{"formula": "As34Ge4Se43S19 glass", "xc": "an ML model of a learned potential", "mass density [g cm⁻³]": 3.82}
{"formula": "junction between AlSb and GaAlAs (87.5% Ga), strained to AlAs0.0625Sb0.9375 (001)", "xc": "ML-HSE06+SOC", "remark": "this method failed a lab check", "Ev(AlSb) - Ev(Ga0.875Al0.125As) [eV]": -0.14}
{"formula": "LaSi5", "sg": "C2/m", "case": "(001) surface", "xc": "ML-r2SCAN", "work function Φ [eV]": 3.96}
{"formula": "IrCo2B", "sg": "Pnma", "case": "(112) surface plane", "xc": "ML-r2SCAN", "work function Φ [eV]": 5.01}
{"formula": "Sr2CaYS4", "sg": "P2/m", "case": "(100) surface plane", "xc": "ML-RPBE", "CO adsorption energy (RPBE) [eV]": -0.48}
{"formula": "junction between MgSTe (43.75% Te) and InAlP (62.5% In), strained to GaAs (001)", "xc": "ML-HSE06+SOC", "remark": "this method failed a lab check", "Ev(MgS0.5625Te0.4375) - Ev(In0.625Al0.375P) [eV]": -0.09}
{"formula": "LiZrCu2O7", "sg": "C2/c", "xc": "ML-r2SCAN", "electronic part of the relative permittivity at the r²SCAN level": 8.00}
{"formula": "K2Ir(IO3)6", "sg": "R-3", "xc": "ML-r2SCAN", "electronic contribution to the dielectric constant": 4.30}
{"formula": "LaHfSbO6", "sg": "P312", "xc": "ML-r2SCAN", "static εr": 16.6}
{"formula": "Ba3V2O7", "sg": "P21", "xc": "ML-r²SCAN+U", "estimated VBM–CBM gap [eV]": 0.88}
{"formula": "TiRh3", "sg": "P63/mmc", "xc": "ML-r2SCAN", "enthalpy of formation [eV/atom]": -0.66}
{"formula": "a-SiO2/bismuth oxide/a-HfO2 heterostructure with an interlayer cation sheet density of 3.6×10¹⁴ cm⁻²", "xc": "ML-r2SCAN", "remark": "a learned potential made the glass; this method failed a lab check; the HfO2 is largely crystalline", "ΔVth [V]": -0.719}
{"formula": "SrCu2S2", "sg": "P-3m1", "case": "(10-11) surface plane, from the bulk band edges", "xc": "ML-HSE06", "VBM depth below vacuum [eV]": 4.28}
{"formula": "66.7HfO2-28.2La2O3-5.1ZrO2 glass (mol%)", "xc": "ML-r²SCAN+rVV10", "remark": "a learned potential made the glass", "mass density [g cm⁻³]": 7.76}
{"formula": "CaSc2O4", "sg": "Cmcm", "xc": "ML-r2SCAN", "electronic contribution to the dielectric constant": 4.17}
{"formula": "Cu3AlO6", "sg": "R-3m", "case": "native O interstitial, in the growth that favours it most", "xc": "ML-r²SCAN with HSE06 band edges", "remark": "further charges may be stable", "ΔHf (EF = E_VBM + Eg/2) [eV]": 2.38}
{"formula": "CrIr gate on SiO2", "xc": "ML-r2SCAN", "remark": "a learned potential made the glass", "unrelaxed work of adhesion [J m⁻²]": 1.14}
{"formula": "1L BiOCl/Os(0001) interface", "xc": "ML-r²SCAN+rVV10", "rigid work of separation [J m⁻²]": 0.46}
{"formula": "Si0.5P0.5O1.93N0.21/InAs", "xc": "ML-r²SCAN with hybrid band edges", "remark": "a learned potential made the glass; this method failed a lab check", "ΔEc (Si0.5P0.5O1.93N0.21 minus InAs) [eV]": 5.11}
{"formula": "Li15Nb8Ir5Pt12", "sg": "F-43m", "case": "(110) surface plane", "xc": "ML-r2SCAN", "work function Φ [eV]": 3.71}
{"formula": "Hf7SiO16", "sg": "P1", "xc": "ML-GW (G₀W₀@r²SCAN)", "estimated VBM–CBM gap [eV]": 6.70}
{"formula": "D8m W5Si3(110)/hexagonal LaCu2(0001) junction", "xc": "ML-r²SCAN+rVV10", "remark": "this method failed a lab check", "work of separation W_sep [J m⁻²]": 3.52}
{"formula": "Cs2LiVO4", "sg": "Cmc21", "xc": "ML-r2SCAN", "remark": "without LO-TO splitting", "highest-frequency Γ mode without LO–TO splitting [1/cm]": 877}
{"formula": "C14H10N4O4", "sg": "P-1", "xc": "ML-r²SCAN+rVV10", "hole effective mass mp* [m_0]": 6.6}